Formula  Space group  Functional  Density [g/cm^3]
Fe₈K₈TeSe₇  P2₁/m  ML-r²SCAN  3.59
ScY₄  I4/mmm  ML-r²SCAN  4.15
Sc₂CrBa₃N₆  C2/m  ML-r²SCAN  5.55
Nd5Y3Ti3O18  C2/m  ML-HSE06  6.04
V2O5  Cmmm  ML-r²SCAN  3.26
ordered Cd₀.₅Mg₀.₅Te  P3m1  ML-HSE06  4.70
Zn₂Mg₂Y₂CaSi₄  Immm  ML-r²SCAN  3.81
C12H12Nb2O8S2  P-1  ML-r2SCAN+rVV10  2.15
SnZnAg₂Te₂S₂  Pc  ML-r2SCAN+rVV10  5.59
CaMnF4  Cmc21  ML-r2SCAN+U  3.42
Al₁₅Y₂La₃B₁₀  Pmc2₁  ML-PBEsol  4.20
Mg₁₃Hf  Fm3̄c  ML-r²SCAN  2.57
Ni₂HfCa  P4/mmm  ML-r²SCAN  7.77
Os₂Be  P6/mmm  ML-r2SCAN+rVV10  18.1
NbH₂₀C₂₁N₅O₁₀  P2₁/c  ML-r2SCAN+rVV10  1.73
Cd₂Be₂HSe₄Cl  I4̄m2  ML-HSE06+D3  4.70